Approximate values from a learned model for materials that may not exist

crystal	symmetry	case	functional	remark	result
Cu2GdO4	I4_1/a, No. 88	-	ML-r²SCAN	-	average speed of sound 3.4 km s⁻¹
CuSc6Si5	Cmmm, No. 65	-	ML-r²SCAN	-	hyperbolic bandwidth 0.00 eV
AgAuTeS3	P21	-	ML-HSE06+D3	-	estimated smallest direct gap 1.8 eV
In11Si3	Immm, No. 71	neutral In vacancy (VIn), In-rich	ML-r²SCAN	-	unrelaxed defect formation energy 0.6 eV
Cl2F5In3Mo3Ni2O15	P2_1/m, No. 11	-	ML-r2SCAN shifted to the HSE06 gap	-	Vd 21
MnO8P2V2	P-1, No. 2	-	ML-r²SCAN	-	total magnetic moment per atom 0.00 Bohr magnetons per atom
LiBaSn2	Cmcm	-	ML-r²SCAN	-	color coordinate L* 72
As8Pd5Y4	Amm2, No. 38	-	ML-r²SCAN	-	square root of the mean-square Fermi velocity 5.2 ×10⁵ m/s
NdSe(100) (Fm-3m)/GeSb2Te4(0001) (R-3m)	-	-	ML-r2SCAN+rVV10 with HSE06 band edges	this method failed a lab check; 4f levels left out	Schottky barrier Φp 0.5 eV
Pd(111)/Al-terminated 211 MAX-structured Ti2AlN(0001) interface	-	-	ML-r2SCAN+rVV10	this method failed a lab check	work of adhesion Wad (at most 2γ_metal) 3.9 J m⁻²
C7H16Br2O	P2_12_12, No. 18	-	ML-r2SCAN+rVV10 shifted to the HSE06 gap	-	static refractive index n(0) 1.6
C28H46Li2Ti4	P-1, No. 2	-	ML-r2SCAN+rVV10 shifted to the HSE06 gap	-	long-wavelength refractive-index anisotropy 0.10
Cl6Eu2LiNa	R3, No. 146	-	ML-r2SCAN+rVV10	-	electron effective mass in the ab plane 0.7 m_e
Cu(110) (Fm-3m) on Ti3O(0001) (P-31c)	-	-	ML-r2SCAN+rVV10	-	contact potential Vc -0.1 eV
Br9Cs3Rh2	P-4, No. 81	300 K	ML-r2SCAN+rVV10	-	lattice thermal conductivity κL for 100 nm grains 0.37 W/(m·K)
AgGaSr	P6_3/mmc, No. 194	-	ML-r²SCAN	-	real part of the dielectric function at 633 nm -10